# Neural-network predictions for known or invented materials (not calculations)

- Gd2ZrO5 in Pnma: ML-DFT-PBEsol (remark: without LO-TO splitting) highest Γ-point phonon frequency 698 cm⁻¹